Surrogate-model predictions

Crystal & Functional & Remark & Result \\
\hline
I41md NbP(101) on P-62m Pt2Ge(11-21) & ML-r2SCAN+rVV10 & - & work of separation per unit area 3.02 J/m² \\
TaTe$_{2}$(20-1)/CuInSe$_{2}$(110) & ML-r2SCAN+rVV10 & this method failed a lab check: work of separation & work of separation per unit area 0.28 J/m² \\
Pnma Ir2Si(100) on P4/mmm MnIr(112) & ML-r2SCAN+rVV10 & - & work of separation per unit area 4.67 J/m² \\
R-3m Bi(01-15) on P63/mmc Na3P(10-10) & ML-r2SCAN+rVV10 & this method failed a lab check: work of separation & work of separation per unit area 0.52 J/m² \\
LiGa(111)/BaAg$_{5}$(0001) & ML-r2SCAN+rVV10 & - & work of separation per unit area 1.34 J/m² \\
Fm-3m CaF2(111) on P-3m1 ZrSe2(0001) & ML-r2SCAN+rVV10 & - & work of separation per unit area 0.28 J/m² \\
YbIn(110)/Sn(100) & ML-r2SCAN+rVV10 & - & work of separation per unit area 1.49 J/m² \\
SrMg(111)/ferroelectric orthorhombic HfO$_{2}$(210) & ML-r2SCAN+rVV10 & this method failed a lab check: work of separation & work of separation per unit area 1.71 J/m² \\
Ba$_{3}$P$_{2}$O$_{8}$(0001)/WSe$_{2}$(0001) & ML-r2SCAN+rVV10 & - & work of separation per unit area 0.34 J/m² \\
Ir$_{3}$Si(001)/Gd$_{2}$BiO$_{2}$(101) & ML-r2SCAN+rVV10 & - & work of separation per unit area 2.44 J/m² \\
Fm-3m YSb(100) on P3121 IrGe4(10-11) & ML-r2SCAN+rVV10 & - & work of separation per unit area 1.45 J/m² \\
P3121 Te(10-10) on I-42d ZnGeAs2(100) & ML-r2SCAN+rVV10 & - & work of separation per unit area 0.62 J/m² \\
Ru(10-10)/NbAs$_{2}$(001) & ML-r2SCAN+rVV10 & - & work of separation per unit area 4.34 J/m² \\
F-43m InSb(100) on Fm-3m AgBr(100) & ML-r2SCAN+rVV10 & - & work of separation per unit area 0.6 J/m² \\
Zn(0001) on B-ended TaB2(0001) (aluminium diboride structure) & ML-r2SCAN+rVV10 & this method has passed no lab check, and failed one on pairs that react & interface separation energy 1.61 J/m² \\
SrMg(110)/Zn$_{2}$SnO$_{4}$(001) [spinel (100)] & ML-r2SCAN+rVV10 & this method failed a lab check: work of separation & work of separation per unit area 2.54 J/m² \\